Estimates for ideal, clean interfaces

At the estimated r2SCAN+rVV10 level, hexagonal Ta3AlC2 (0001) on top of monoclinic As2Te3 (100) (remark: this method failed a lab check: work of separation) shows a work of interfacial separation of 2.26 J/m².

According to estimated r2SCAN+rVV10, Cu3Au(111) on NbC(110) (rock salt structure) (remark: this method has passed no lab check, and failed one on pairs that react) has a work of separation (WoS) of 3.34 J/m².

According to estimated r2SCAN+rVV10, C2/c Ta6S(001) on P4/mbm Hf3Ge2(110) has a work of interfacial separation of 4.35 J/m².

According to estimated r2SCAN+rVV10, cubic LaPt2 (100) on top of tetragonal SnO2 (100) (remark: this method failed a lab check: work of separation) has a work of interfacial separation of 2.46 J/m².

At the estimated r2SCAN+rVV10 level, orthorhombic CaCl2 (110) on top of rhombohedral RbHoS2 (10-14) shows a work of interfacial separation of 0.64 J/m².

At the estimated r2SCAN+rVV10 level, orthorhombic NbB (010) on top of hexagonal Ti2InN (0001) shows a work of interfacial separation of 4.47 J/m².

According to estimated r2SCAN+rVV10, monoclinic HfTe3 (001) on top of cubic BaSnO3 (110) (remark: this method failed a lab check: work of separation) has a work of interfacial separation of 0.68 J/m².

At the estimated r2SCAN+rVV10 level, I41/amd ThCl4(101) on P213 RuGe(110) shows a work of interfacial separation of 0.33 J/m².

According to estimated r2SCAN+rVV10, hexagonal SrAg5 (0001) on top of cubic SrMg (111) has a work of interfacial separation of 1.87 J/m².

According to estimated r2SCAN+rVV10, CsCl-type YbPd (111) on top of bcc Cr (111) has a work of interfacial separation of 2.82 J/m².

According to estimated r2SCAN+rVV10, Mg(0001) on OsO2(101) (rutile structure) (remark: this method has passed no lab check, and failed one on pairs that react) has a work of separation (WoS) of 2.83 J/m².

At the estimated r2SCAN+rVV10 level, a Ba (110)/Sr-ended SrVO3 (001) stack (remark: this method has passed no lab check, and failed one on pairs that react) shows a work of separation (WoS) of 0.79 J/m².

At the estimated r2SCAN+rVV10 level, tetragonal Cu2CdGeSe4 (001) on top of tetragonal RbN3 (112) shows a work of interfacial separation of 0.43 J/m².

At the estimated r2SCAN+rVV10 level, cubic PtAl (110) on top of monoclinic TiS3 (001) (remark: this method failed a lab check: work of separation) shows a work of interfacial separation of 1.1 J/m².

According to estimated r2SCAN+rVV10, orthorhombic CaSnO3 (100) on top of rhombohedral RbIO3 (11-20) has a work of interfacial separation of 0.93 J/m².

According to estimated r2SCAN+rVV10, orthorhombic BeSiN2 (010) on top of cubic Ge (110) has a work of interfacial separation of 1.1 J/m².

According to estimated r2SCAN+rVV10, trigonal Co2AlSi2 (01-11) on top of ε-GaSe (0001) (remark: this method failed a lab check: work of separation) has a work of interfacial separation of 0.38 J/m².

At the estimated r2SCAN+rVV10 level, face-centered cubic Rh (100) on top of rhombohedral TlErS2 (0001) (remark: this method failed a lab check: work of separation) shows a work of interfacial separation of 1.19 J/m².

At the estimated r2SCAN+rVV10 level, CsCl-type VTc (111) on top of tetragonal ZrSiSe (001) shows a work of interfacial separation of 2.05 J/m².

At the estimated r2SCAN+rVV10 level, tetragonal CuAl2 (110) on top of trigonal MgI2 (0001) (remark: this method failed a lab check: work of separation) shows a work of interfacial separation of 0.3 J/m².

According to estimated r2SCAN+rVV10, trigonal CuScS2 (11-20) on top of cubic PbSe (100) has a work of interfacial separation of 0.91 J/m².

According to estimated r2SCAN+rVV10, P-62m TaN(10-10) on Pm-3n Nb3Te(110) has a work of interfacial separation of 4.74 J/m².

According to estimated r2SCAN+rVV10, Fm-3m NbC(100) on Fd-3m PrMg2(100) has a work of interfacial separation of 2.18 J/m².

According to estimated r2SCAN+rVV10, cubic Cu3Au (100) on top of B2 NdCd (100) has a work of interfacial separation of 3.16 J/m².

At the estimated r2SCAN+rVV10 level, cubic TiRu (100) on top of monoclinic TaON (11-1) (remark: this method failed a lab check: work of separation) shows a work of interfacial separation of 3.2 J/m².

According to estimated r2SCAN+rVV10, a RuAl (110)/ε-TaN-structured TaN (10−11) stack (remark: this method has passed no lab check, and failed one on pairs that react) has a work of separation (WoS) of 3.61 J/m².

At the estimated r2SCAN+rVV10 level, CrSi2-type NbGe2 (10-10) on top of cubic Co2MnGa (110) shows a work of interfacial separation of 3.23 J/m².

At the estimated r2SCAN+rVV10 level, orthorhombic PdSi (101) on top of hexagonal CaAgP (10-10) (remark: this method failed a lab check: work of separation) shows a work of interfacial separation of 2.06 J/m².

At the estimated r2SCAN+rVV10 level, R-3m NaYS2(10-14) on Fdd2 Au2O3(110) shows a work of interfacial separation of 2.52 J/m².

According to estimated r2SCAN+rVV10, orthorhombic Fe3Al2Si4 (010) on top of hexagonal TiB2 (10-12) has a work of interfacial separation of 3.45 J/m².

According to estimated r2SCAN+rVV10, orthorhombic Y3Ge4 (001) on top of cubic VN (100) has a work of interfacial separation of 1.49 J/m².

According to estimated r2SCAN+rVV10, Fm-3m Ni(110) on F-43m BeSe(111)A (remark: this method failed a lab check: work of separation) has a work of interfacial separation of 2.01 J/m².